ML estimates for possibly hypothetical materials:

GaSiCN (R3m, rhombohedral) / ML-r²SCAN / hole effective mass 0.77 m0
La4YCr6SiGe9 (P-1) / ML-r²SCAN / rigidity modulus 57 GPa
Pb2ThO4 (P4/nmm, tetragonal) / ML-r²SCAN / estimated band gap 2.31 eV
Rh2TiMg (P63/mmc) / ML-r²SCAN / intraband plasma frequency 3.40 eV